Estimates, from a fitted model

Columns: ML-estimated transverse sound velocity v_T [km/s]; ML-estimated modulus of elasticity [GPa]
TiNb2 is 2.03 82
Tl3FeBiCl9 (thallium iron bismuth chloride) is 1.39 24.0